Machine-learning estimates, not calculations

Crystal & Functional & Remark & Interfacial work of separation [J/m²] \\
\hline
tetragonal MoO2(101)/trigonal Ag2F(10-10) & ML-predicted r²SCAN+rVV10 & - & 1.7 \\
orthorhombic Pd3B(001)/monoclinic Pt3Si(10-1) & ML-predicted r²SCAN+rVV10 & - & 3.5 \\
Pm-3m ZrIr3(100) on P-3m1 TiTe2(0001) & ML-predicted r²SCAN+rVV10 & - & 1.9 \\
Re(0001)/tetragonal zirconia-structured ZrO2(001) stack & ML-predicted r²SCAN+rVV10 & this method failed a lab check: a work of adhesion's change between two substrates & 1.5 \\
monoclinic Nb2Se3(10-1)/hcp Os(10-10) & ML-predicted r²SCAN+rVV10 & - & 1.7 \\
orthorhombic HfSi(110)/cubic Ge(100) & ML-predicted r²SCAN+rVV10 & this method failed a lab check: work of separation & 1.8 \\
P63/mmc Er(0001) on Pbcn W2C(010) & ML-predicted r²SCAN+rVV10 & - & 4.4 \\
cubic Ge(100)/cubic Rb2O(110) & ML-predicted r²SCAN+rVV10 & - & 1.5 \\
cubic YZn(100)/rhombohedral Ga2O3(0001) & ML-predicted r²SCAN+rVV10 & this method failed a lab check: work of separation & 2.9 \\
trigonal HfTe2(0001)/hexagonal Tb(0001) & ML-predicted r²SCAN+rVV10 & - & 1.8 \\
P42/mnm TiO2(110) on Fm-3m HfO2(110) & ML-predicted r²SCAN+rVV10 & - & 1.5 \\
monoclinic TaSb2(10-1)/cubic Yb(100) & ML-predicted r²SCAN+rVV10 & - & 2.1 \\
Ca(001)/tetragonal zirconia-structured ZrO2(101) stack & ML-predicted r²SCAN+rVV10 & this method failed a lab check: a work of adhesion's change between two substrates & 1.2 \\
SiO2(001) [P41212]/orthorhombic SrCaSn(100) & ML-predicted r²SCAN+rVV10 & - & 2.5 \\
CoAl(110) on ZrC(110) (rock salt structure) & ML-predicted r²SCAN+rVV10 & this method has passed no lab check, and failed one on pairs that react & 3.8 \\
Pt(001)/Al-terminated AlB2(0001) stack & ML-predicted r²SCAN+rVV10 & this method has passed no lab check, and failed one on pairs that react & 5.9 \\
rhombohedral B(10-11)/orthorhombic Si2N2O(010) & ML-predicted r²SCAN+rVV10 & - & 3.9 \\
hexagonal Pt2B(0001)/P-AuBr(001) & ML-predicted r²SCAN+rVV10 & this method failed a lab check: work of separation & 0.7 \\
B2 YAg(110)/cubic BaF2(111) & ML-predicted r²SCAN+rVV10 & this method failed a lab check: work of separation & 1 \\
tetragonal Zr3Ge(100)/hexagonal MoN(10-10) & ML-predicted r²SCAN+rVV10 & - & 3.8 \\
Fd-3m YIr2(100) on Pm-3m TiIr3(110) & ML-predicted r²SCAN+rVV10 & - & 4.4 \\
Pnma PbCl2(101) on R-3m RbLuSe2(10-14) & ML-predicted r²SCAN+rVV10 & - & 0.6 \\
tetragonal CoGa3(001)/cation-ordered rock-salt Li3NbO4(100) & ML-predicted r²SCAN+rVV10 & this method failed a lab check: work of separation & 0.7 \\
fcc Cu(100)/C15 MgCu2(111) & ML-predicted r²SCAN+rVV10 & - & 3.2 \\
tetragonal WB(001)/zircon-type HfSiO4(110) & ML-predicted r²SCAN+rVV10 & this method failed a lab check: work of separation & 1 \\
hexagonal Nb2GaC(0001)/orthorhombic ScAlN2(010) [wurtzite (10-10)] & ML-predicted r²SCAN+rVV10 & this method failed a lab check: work of separation & 2.5 \\
TiO2(112) [I41/amd]/tetragonal GeO2(100) & ML-predicted r²SCAN+rVV10 & - & 0.4 \\
cubic HoTl(111)/tetragonal Sr2TiO4(001) & ML-predicted r²SCAN+rVV10 & this method failed a lab check: work of separation & 1.3 \\
Fm-3m Ni(100) on P-31m Ta2N(11-2-1) & ML-predicted r²SCAN+rVV10 & - & 4.7 \\
TaN(10-10) [P-6m2]/α2-Ti3Al(10-10) & ML-predicted r²SCAN+rVV10 & - & 3.6 \\
kesterite Cu2ZnSnS4(100)/tetragonal BaO2(001) & ML-predicted r²SCAN+rVV10 & - & 0.3 \\
P-6m2 MoP(10-10) on F-43m AgI(100) & ML-predicted r²SCAN+rVV10 & this method failed a lab check: work of separation & 0.6 \\